Crystal & Symmetry & Method & Remark & Maximum zone-center phonon frequency (no LO-TO splitting) [cm⁻¹] \\
\hline
Mg1 Mn3 Mo1 O9 Te1 & P2/c & ML-r2SCAN+U & without LO-TO splitting & 798 \\